# ML estimates for materials that may not exist (not simulated directly)

Q: What does ML-r²SCAN give for Na2K2CeO4 in C2/m?
A: The mean electron effective mass is 29 m_e.

Task: estimate the ML-r²SCAN result for InN17Si10Zr2 in P-1.
Answer: mean electron effective mass 2.72 m_e